* Y₇InO₁₂ (C2/c), (001) surface plane, from the bulk band edges: ML-DFT-HSE06 electron affinity 0.93 eV
* NaInSiSe₄ (I-4), (110) surface plane, from the bulk band edges: ML-r2SCAN+rVV10 electron affinity 3.70 eV
* Sr₆Sc₂Ga₄O₁₅ (C2), (101) surface plane, from the bulk band edges: ML-DFT-r2SCAN electron affinity 1.39 eV
* Bi₂GeSe₄ (Cm), (100) surface plane, from the bulk band edges: ML-DFT-HSE06 electron affinity 4.25 eV
* InAlF₆ (R-3), (10-14) surface plane, from the bulk band edges: ML-DFT-r2SCAN electron affinity 5.56 eV
* ScAlO₃ (scandium aluminate) (Pnma), (100) surface plane, from the bulk band edges: ML-DFT-HSE06 electron affinity 1.41 eV
* CaLaZnSbO₆ (P1), (01-1) surface plane, from the bulk band edges: ML-r2SCAN+U electron affinity 3.02 eV
* C₃H₁₀N₂O₅ (Pna2₁), (100) surface plane, from the bulk band edges: ML-r2SCAN+rVV10 electron affinity 1.64 eV
* stannite copper cadmium germanium sulfide, (001) surface plane, from the bulk band edges: ML-DFT-HSE06 electron affinity 3.89 eV
* Sr₂SnS₂Se₂ (I-43m), (110) surface plane, from the bulk band edges: ML-r2SCAN+rVV10 electron affinity 3.38 eV
* Li₂PtS₃ (C2/m), (131) surface plane, from the bulk band edges: ML-DFT-r2SCAN electron affinity 4.32 eV
* Pr₂VSbO₈ (I-4m2), (1110) surface plane, from the bulk band edges: ML-DFT-r2SCAN (remark: 4f levels left out) electron affinity 3.65 eV